Machine-learning estimates for real and hypothetical materials (not calculations).

formula; space group; functional; result
CuSi₃Y₂; No. 44; ML-r²SCAN; highest plasma frequency 4.4 eV
AlBiS₅Sr₂; No. 36; ML-r2SCAN+rVV10 shifted to the HSE06 gap; onset of direct absorption at 1 per μm 3.1 eV
Ac₂AsSe; No. 123; ML-r2SCAN+rVV10; absorption of a small sphere in water (400 to 700 nm) 8.1 μm²/μm³
BaIrIn4; Cmcm; ML-r²SCAN; lowest plasmon 11 eV